{"formula": "Ga(010) on Ta2C(0001) (anti-CdI2 structure)", "xc": "ML-r2SCAN+rVV10", "equilibrium interfacial distance d0 [Å]": 2.11}
{"formula": "monoclinic Na₃AlTe₃", "sg": "P2₁/c", "case": "Sb_Te defect", "xc": "ML-HSE06", "remark": "further charges may be stable", "charge-state transition level (1+/0) under the CBM [eV]": 2.28}
{"formula": "orthorhombic V₁₂IrAs₃", "sg": "Pmmm", "xc": "ML-r²SCAN", "average interband contribution to Im(ε) in the 800–2500 nm range": 60.6}
{"formula": "tetragonal Ta₇NbGa₂Sb₂", "sg": "P4/mcc", "xc": "ML-r²SCAN", "modulus of hydrostatic compression [GPa]": 166}